Values estimated by a neural network for known or invented materials:

formula	space group	functional	interconnect figure of merit ρλ [×10⁻¹⁶ Ω m²]
Ge<sub>2</sub>Mg<sub>2</sub>NiRh	Ibam	ML-DFT-r2SCAN	15.1
CrMg<sub>2</sub>SrY	P4/mmm	ML-DFT-r2SCAN	23.7
CoCr<sub>2</sub>Lu<sub>3</sub>Ni<sub>4</sub>Ru<sub>3</sub>	P-42m	ML-DFT-r2SCAN	18.6
Sc3Mg3Cu2Pt	P-62m	ML-DFT-r2SCAN	13.3